Machine-learning estimates for possibly hypothetical materials (not calculations).

[ML-r2SCAN+rVV10] amorphous La60Y21Al19 oxide (remark: a learned potential made the glass): ΔE_form = -3.6 eV per atom
[ML-r2SCAN+rVV10] non-crystalline (SnO2)0.54(ZnO)0.27(GeO2)0.19 (remark: a learned potential made the glass): ΔE_form = -1.7 eV per atom
[ML-r2SCAN+rVV10] non-crystalline (Y2O3)0.277(HfO2)0.54(Al2O3)0.182 (remark: a learned potential made the glass): ΔE_form = -3.7 eV per atom
[ML-r2SCAN] a-Fe73Nb9B18 (at.%) (remark: a learned potential made the glass): ΔE_form = 0.0 eV per atom
[ML-r2SCAN] non-crystalline Co39Sc13B48 (at.%) (remark: a learned potential made the glass): ΔE_form = -0.2 eV per atom
[ML-r2SCAN+rVV10] non-crystalline (Ta2O5)0.307(ZrO2)0.471(HfO2)0.222 (remark: a learned potential made the glass): ΔE_form = -3.4 eV per atom
[ML-r2SCAN+rVV10] non-crystalline Y0.94Zr0.06O0.54N0.66 (remark: a learned potential made the glass): ΔE_form = -2.5 eV per atom
[ML-r2SCAN] a-Ti76B24 (at.%) (remark: a learned potential made the glass): ΔE_form = -0.2 eV per atom
[ML-r2SCAN+rVV10] non-crystalline Ge20Sb29Te10Se41 (at.%) (remark: a learned potential made the glass): ΔE_form = -0.1 eV per atom
[ML-r2SCAN+rVV10] non-crystalline Si53H32N15 (1.966 g/cc) (remark: a learned potential made the glass): ΔE_form = -0.1 eV per atom
[ML-r2SCAN] amorphous Fe83B6P9Co2 (remark: a learned potential made the glass): ΔE_form = 0.0 eV per atom
[ML-r2SCAN+rVV10] amorphous Ti57Bi43 oxide (remark: a learned potential made the glass): ΔE_form = -2.6 eV per atom